Learned estimates of DFT results for materials that may not exist (not simulated directly):

We ran ML-r2SCAN with hybrid band edges on the a-Ta0.9Al0.1O2.4/Ge7Sn insulator-semiconductor interface (remark: a learned potential made the glass; this method failed a lab check) and found that its conduction band offset (Ta0.9Al0.1O2.4 minus Ge7Sn) is 2.02 eV.
When the a-Si0.7Ga0.3O1.35N0.34/4H-SiC insulator-semiconductor interface is calculated with ML-r2SCAN with hybrid band edges (remark: a learned potential made the glass; this method failed a lab check), the conduction band offset (Si0.7Ga0.3O1.35N0.34 minus 4H-SiC) is 1.31 eV.
When the a-AlInO3/4H-SiC insulator-semiconductor interface is calculated with ML-r2SCAN with hybrid band edges (remark: a learned potential made the glass; this method failed a lab check), the conduction band offset (AlInO3 minus 4H-SiC) is -1.37 eV.
When the a-Nb0.9Mg0.1O2.35/Si3Ge insulator-semiconductor interface is calculated with ML-r2SCAN with hybrid band edges (remark: a learned potential made the glass; this method failed a lab check), the conduction band offset (Nb0.9Mg0.1O2.35 minus Si3Ge) is 0.40 eV.
When the a-Al0.8Zr0.2O1.6/Si insulator-semiconductor interface is calculated with ML-r2SCAN with hybrid band edges (remark: a learned potential made the glass; this method failed a lab check), the conduction band offset (Al0.8Zr0.2O1.6 minus Si) is 1.60 eV.
When the a-Zr0.8Ge0.2O1.2/SiGe insulator-semiconductor interface is calculated with ML-r2SCAN with hybrid band edges (remark: a learned potential made the glass; this method failed a lab check), the conduction band offset (Zr0.8Ge0.2O1.2 minus SiGe) is 1.43 eV.
When the a-B2O3/Si insulator-semiconductor interface is calculated with ML-r2SCAN with hybrid band edges (remark: a learned potential made the glass; this method failed a lab check), the conduction band offset (B2O3 minus Si) is 3.71 eV.
We ran ML-r2SCAN with hybrid band edges on the a-Hf0.9Y0.1O1.95/Si insulator-semiconductor interface (remark: a learned potential made the glass; this method failed a lab check) and found that its conduction band offset (Hf0.9Y0.1O1.95 minus Si) is 1.55 eV.
When the a-Ti0.5Si0.5O1.22N0.52/GaN insulator-semiconductor interface is calculated with ML-r2SCAN with hybrid band edges (remark: a learned potential made the glass; this method failed a lab check), the conduction band offset (Ti0.5Si0.5O1.22N0.52 minus GaN) is 1.16 eV.
We ran ML-r2SCAN with hybrid band edges on the a-Sc0.9Ta0.1O1.6/Si insulator-semiconductor interface (remark: a learned potential made the glass; this method failed a lab check) and found that its conduction band offset (Sc0.9Ta0.1O1.6 minus Si) is 1.43 eV.
When the a-Pr0.9Hf0.1O1.55/4H-SiC insulator-semiconductor interface is calculated with ML-r2SCAN with hybrid band edges (remark: a learned potential made the glass; this method failed a lab check; 4f levels left out), the conduction band offset (Pr0.9Hf0.1O1.55 minus 4H-SiC) is -0.08 eV.
When the a-BO1.09N0.27/ML MoTe2 insulator-semiconductor interface is calculated with ML-r2SCAN with hybrid band edges (remark: a learned potential made the glass; this method failed a lab check), the conduction band offset (B1O1.09N0.27 minus MoTe2) is 2.76 eV.
We ran ML-r2SCAN with hybrid band edges on the a-Zr0.8Mg0.2O1.54N0.17/ML MoS2 insulator-semiconductor interface (remark: a learned potential made the glass; this method failed a lab check) and found that its conduction band offset (Zr0.8Mg0.2O1.54N0.17 minus MoS2) is 2.14 eV.
We ran ML-r2SCAN with hybrid band edges on amorphous Y0.6Sr0.4O0.79N0.34 on 4H-SiC (remark: a learned potential made the glass; this method failed a lab check) and found that its conduction band offset (Y0.6Sr0.4O0.79N0.34 minus 4H-SiC) is -0.55 eV.
When the a-Ge0.6Ga0.4O1.8/GaN insulator-semiconductor interface is calculated with ML-r2SCAN with hybrid band edges (remark: a learned potential made the glass; this method failed a lab check), the conduction band offset (Ge0.6Ga0.4O1.8 minus GaN) is 0.82 eV.
When the a-Zr2Y2O7/InP insulator-semiconductor interface is calculated with ML-r2SCAN with hybrid band edges (remark: a learned potential made the glass; this method failed a lab check), the conduction band offset (Zr2Y2O7 minus InP) is 2.36 eV.